Approximate values from a learned model for materials that may not exist (not calculations):

Calculations on Ag8Ir2SrY8 [I4/mmm] with ML-r2SCAN yield a least unscreened plasma energy over polarisations of 2.90 eV.

With ML-r2SCAN, we obtain for FeMgY3 [C2/m] a least unscreened plasma energy over polarisations of 1.62 eV.

With ML-r2SCAN, we obtain for Co3Zn4 [I4/mmm] a least unscreened plasma energy over polarisations of 5.95 eV.

With ML-r2SCAN, we obtain for MgNi4Ge6 [I-42m] a least unscreened plasma energy over polarisations of 3.68 eV.

With ML-r2SCAN, we obtain for GeLi5Mg6 [P2/m] a least unscreened plasma energy over polarisations of 4.36 eV.

With ML-r2SCAN, we obtain for AlPd2Tm6 [Immm] a least unscreened plasma energy over polarisations of 1.55 eV.

Calculations on MnPd4Zr5 [P4/mmm] with ML-r2SCAN yield a least unscreened plasma energy over polarisations of 2.72 eV.

Calculations on Ca2Ga5Pt3 [Ibam] with ML-r2SCAN yield a least unscreened plasma energy over polarisations of 2.94 eV.

With ML-r2SCAN, we obtain for AlCNSi3 [P-3m1] a least unscreened plasma energy over polarisations of 0.86 eV.

Calculations on Fe2Ni9Sb [P4/mmm] with ML-r2SCAN yield a least unscreened plasma energy over polarisations of 2.65 eV.

With ML-r2SCAN, we obtain for Al5SrZn [I-4] a least unscreened plasma energy over polarisations of 3.87 eV.

Calculations on Ag3Ca3CrGa9Pd4 [P-3] with ML-r2SCAN yield a least unscreened plasma energy over polarisations of 2.88 eV.

Calculations on Au5Ni6 [Immm] with ML-r2SCAN yield a least unscreened plasma energy over polarisations of 4.47 eV.

With ML-r2SCAN, we obtain for AlN3Pd12 [P4/mmm] a least unscreened plasma energy over polarisations of 2.81 eV.

With ML-r2SCAN, we obtain for BiCo2Sb [P-6m2] a least unscreened plasma energy over polarisations of 3.71 eV.

With ML-r2SCAN, we obtain for Hg2SrZn [Cmcm] a least unscreened plasma energy over polarisations of 4.29 eV.

Calculations on Cd2Er [P6/mmm] with ML-r2SCAN yield a least unscreened plasma energy over polarisations of 5.03 eV.

Calculations on N7Nd3Th4 [R-3] with ML-r2SCAN yield a least unscreened plasma energy over polarisations of 4.57 eV.

Calculations on Al4Pt3Sr2Zn [P-4m2] with ML-r2SCAN yield a least unscreened plasma energy over polarisations of 3.32 eV.

With ML-r2SCAN, we obtain for SmPtPd11 [C2/m] a least unscreened plasma energy over polarisations of 3.17 eV.

With ML-r2SCAN, we obtain for Mg3RhSn2 [Immm] a least unscreened plasma energy over polarisations of 3.80 eV.

With ML-r2SCAN, we obtain for Fe9Ir10Ti3Zn2 [Pmm2] a least unscreened plasma energy over polarisations of 2.40 eV.

Calculations on PtNiSb4 [P21/c] with ML-r2SCAN yield a least unscreened plasma energy over polarisations of 2.24 eV.

Calculations on Ga2SnY [P4/mmm] with ML-r2SCAN yield a least unscreened plasma energy over polarisations of 6.90 eV.